Machine-learning estimates, not calculations

According to ML-estimated HSE06, the F-Si pair (F<sub>i</sub>–Si<sub>In</sub>) in IGZO (P2/m) (alloy in an ordered configuration) has a binding energy (positive if they attract) (Fermi level at mid-gap) of 0.56 eV. At the ML-predicted HSE06 level, As on Si's site next to Ti on Si's site in beta-Si3N4 (P63/m) shows a binding energy (positive if they attract) (As_Si(+1) + Ti_Si(-1) → As_Si–Ti_Si(0)) of 0.82 eV. According to ML-estimated HSE06, the Sn-Hf pair (Sn<sub>Al</sub>–Hf<sub>Al</sub>) in α-aluminium oxide has a binding energy (positive if they attract) (between neutral defects) of 2.62 eV. According to ML-predicted HSE06, the Li-Sc pair (Li<sub>i</sub>–Sc<sub>Hf</sub>) in ferroelectric orthorhombic hafnium dioxide has a binding energy (positive if they attract) (Fermi level at the conduction band's bottom) of 0.07 eV. At the ML-estimated HSE06 level, the Cu-O pair (Cu<sub>i</sub>–O<sub>N</sub>) in gallium(III) nitride shows a binding energy (positive if they attract) (Fermi level at the valence band's top) of -1.12 eV. At the surrogate HSE06 level, As on Ge's site next to interstitial Cu in zinc-blende SiGe (F-43m) (an ordered alloy) shows a binding energy (positive if they attract) (between neutral defects) of 0.77 eV. According to ML-estimated HSE06, the Mg-I pair (Mg<sub>Cd</sub>–I<sub>Te</sub>) in cadmium telluride has a binding energy (positive if they attract) (Fermi level at mid-gap) of 0.15 eV. At the ML-estimated HSE06 level, the Co-Ag pair (Co<sub>Si</sub>–Ag<sub>Si</sub>) in 4H-silicon carbide shows a binding energy (positive if they attract) (Ag_Si(-1) + Co_Si(0) → Ag_Si–Co_Si(-1)) of 0.73 eV. At the ML-predicted HSE06 level, the Co-Cd pair (Co<sub>i</sub>–Cd<sub>Si</sub>) in silicon shows a binding energy (positive if they attract) (Cd_Si(-2) + Co_i(+1) → Cd_Si–Co_i(-1)) of 1.18 eV. According to ML-estimated HSE06, the Re-Be pair (Re<sub>Ga</sub>–Be<sub>Ga</sub>) in monoclinic gallia has a binding energy (positive if they attract) (Be_Ga(-1) + Re_Ga(0) → Be_Ga–Re_Ga(-1)) of 0.11 eV. According to ML-predicted HSE06, Hf on Ca's site next to Si on Ca's site in CaF2 (Fm-3m) has a binding energy (positive if they attract) (Hf_Ca(+1) + Si_Ca(0) → Hf_Ca–Si_Ca(+1)) of 1.03 eV. At the ML-estimated HSE06 level, the Be-As pair (Be<sub>Si</sub>–As<sub>Si</sub>) in alpha-quartz silicon dioxide shows a binding energy (positive if they attract) (As_Si(+1) + Be_Si(-2) → As_Si–Be_Si(-1)) of 2.58 eV. According to ML-HSE06, As on N's site next to F on N's site in BN (F-43m) has a binding energy (positive if they attract) (As_N(0) + F_N(+2) → As_N–F_N(+2)) of 0.37 eV. According to ML-predicted HSE06, B on Ti's site next to interstitial N in rutile TiO2 (P42/mnm) has a binding energy (positive if they attract) (Fermi level at mid-gap) of 1.15 eV. According to estimated HSE06, the Hf-Ag pair (Hf<sub>Ga</sub>–Ag<sub>In</sub>) in CuAu-I ordered In<sub>0.5</sub>Ga<sub>0.5</sub>As (alloy in an ordered configuration) has a binding energy (positive if they attract) (Ag_In(-1) + Hf_Ga(+1) → Ag_In–Hf_Ga(0)) of 0.33 eV. According to ML-HSE06, the Ge-P pair (Ge<sub>i</sub>–P<sub>Ge</sub>) in germanium has a binding energy (positive if they attract) (P_Ge(+1) + Ge_i(0) → P_Ge–Ge_i(+1)) of 0.66 eV. According to ML-HSE06, the vacancy-Hf pair (V<sub>As</sub>–Hf<sub>Ga</sub>) in gallium(III) arsenide has a binding energy (positive if they attract) (Fermi level at the valence band's top) of 0.01 eV. At the ML-HSE06 level, the Y-Ti pair (Y<sub>Zn</sub>–Ti<sub>Zn</sub>) in zinc(II) oxide shows a binding energy (positive if they attract) (Ti_Zn(+1) + Y_Zn(+1) → Ti_Zn–Y_Zn(+2)) of -0.41 eV. According to surrogate HSE06, B on Be's site next to Cl on O's site in wurtzite BeO (P63mc) has a binding energy (positive if they attract) (B_Be(-3) + Cl_O(+1) → B_Be–Cl_O(-2)) of 4.42 eV. According to ML-estimated HSE06, the F-Ca pair (F<sub>i</sub>–Ca<sub>W</sub>) in 2H-tungsten disulphide (P6<sub>3</sub>/mmc) has a binding energy (positive if they attract) (between neutral defects) of 1.09 eV. According to ML-HSE06, Ni on In's site next to Ti on In's site in zinc-blende InP (F-43m) has a binding energy (positive if they attract) (Ni_In(-1) + Ti_In(+1) → Ni_In–Ti_In(0)) of 0.26 eV. According to ML-predicted HSE06, the Y-S pair (Y<sub>Zr</sub>–S<sub>O</sub>) in ordered Hf<sub>0.5</sub>Zr<sub>0.5</sub>O<sub>2</sub> (Pc) (alloy in an ordered configuration) has a binding energy (positive if they attract) (S_O(+4) + Y_Zr(-1) → S_O–Y_Zr(+3)) of 0.84 eV. According to ML-predicted HSE06, F on O's site next to a vacancy of O in MgO (Fm-3m) has a binding energy (positive if they attract) (between neutral defects) of 0.16 eV. At the surrogate HSE06 level, the Na-Li pair (Na<sub>La</sub>–Li<sub>La</sub>) in A-lanthanum(III) oxide shows a binding energy (positive if they attract) (Li_La(-2) + Na_La(-2) → Li_La–Na_La(-4)) of -0.29 eV. According to estimated HSE06, the Be-As pair (Be<sub>Sn</sub>–As<sub>Sn</sub>) in romarchite (stannous oxide) has a binding energy (positive if they attract) (Fermi level at the valence band's top) of 0.25 eV. According to surrogate HSE06, the Cu-La pair (Cu<sub>i</sub>–La<sub>Zr</sub>) in baddeleyite (zirconium oxide) has a binding energy (positive if they attract) (Fermi level at mid-gap) of 0.41 eV. According to surrogate HSE06, Lu on Si's site next to interstitial C in HfSiO4 (I41/amd) has a binding energy (positive if they attract) (Lu_Si(-1) + C_i(+2) → Lu_Si–C_i(+1)) of 1.58 eV. According to estimated HSE06, Cl on Te's site next to O on Te's site in ZnTe (F-43m) has a binding energy (positive if they attract) (Cl_Te(+1) + O_Te(0) → Cl_Te–O_Te(+1)) of 0.3 eV. At the ML-estimated HSE06 level, the Zn-I pair (Zn<sub>Y</sub>–I<sub>O</sub>) in C-type yttrium(III) oxide shows a binding energy (positive if they attract) (between neutral defects) of 5.66 eV. At the ML-estimated HSE06 level, the Ni-K pair (Ni<sub>i</sub>–K<sub>i</sub>) in rutile germanium oxide (P4<sub>2</sub>/mnm) shows a binding energy (positive if they attract) (K_i(+1) + Ni_i(+1) → K_i–Ni_i(+2)) of -0.26 eV. At the surrogate HSE06 level, Be on C's site next to Pt on C's site in C (Fd-3m) shows a binding energy (positive if they attract) (Be_C(0) + Pt_C(+1) → Be_C–Pt_C(+1)) of 6.01 eV. At the estimated HSE06 level, As on S's site next to interstitial Mn in 2H-MoS2 (P63/mmc) shows a binding energy (positive if they attract) (As_S(-1) + Mn_i(+2) → As_S–Mn_i(+1)) of 1.13 eV.